Estimates, from a fitted model

Columns: ML-estimated elastic constant C11 [GPa]; ML-estimated ΔH_f [eV/atom]; ML-estimated modulus of elasticity [GPa]; ML-estimated characteristic Debye temperature [K]; ML-estimated T_m [kelvin]
calcium iron rhodium sulfide Ca<sub>3</sub>FeRhS<sub>6</sub> 96, -1.50, 70, 309, 1482
NaZrF₅ 82, -3.77, 51, 328, 914
C<sub>0.9975</sub>O<sub>0.0025</sub> 1085, -0.05, 1139, 2205, 2414
cubic potassium silver bismuth chloride K<sub>2</sub>AgBiCl<sub>6</sub> (space group Fm-3m) 41.7, -1.45, 21.6, 170, 729
SiSe 83, -0.43, 42.6, 244, 1113
SiHg<sub>2</sub>O<sub>4</sub> 165, -1.60, 69, 227, 1035
silver hydride AgH 83, 0.19, 52, 233, 696
lithium calcium fluoride LiCaF<sub>3</sub> 133, -3.82, 106, 548, 1180
lithium hafnium tungsten oxide Li<sub>2</sub>HfW<sub>2</sub>O<sub>9</sub> 172, -2.64, 136, 383, 1436
Mg0.9Cd0.1Ag 91, -0.17, 72, 265, 989
strontium titanium fluoride SrTiF<sub>6</sub> 91, -3.83, 69, 341, 979
strontium tungsten oxide Sr<sub>3</sub>W<sub>5</sub>O<sub>15</sub> 276, -2.55, 167, 384, 1746
cesium rubidium chloride CsRbCl<sub>2</sub> 36.9, -2.27, 21.6, 165, 895
gadolinium sulfide Gd<sub>0.94</sub>S<sub>0.06</sub> 67, -0.28, 55, 177, 1461
aluminum cadmium arsenide AlCd<sub>6</sub>As<sub>5</sub> 84, -0.23, 60, 203, 1143
InClO 119, -1.70, 56, 242, 1362
potassium palladium bromide K<sub>2</sub>PdBr<sub>6</sub> 22.2, -1.12, 17.4, 142, 686
potassium manganese palladium fluoride K<sub>5</sub>Mn<sub>3</sub>PdF<sub>15</sub> 82, -2.81, 56, 321, 1047
LaC0.658N0.282 (space group Fm-3m) 134, -0.77, 102, 281, 1858
nickel iron oxide Ni<sub>0.0282</sub>Fe<sub>0.9118</sub>O 242, -1.46, 138, 452, 1606
iron copper fluoride Fe<sub>0.97</sub>Cu<sub>0.03</sub>F<sub>2</sub> 126, -2.46, 90, 428, 1312
ZnFe intermetallic 165, -0.04, 140, 372, 1308
ScAu4 190, -0.53, 126, 208, 1510
Al2Ru2O7 384, -2.15, 280, 661, 1744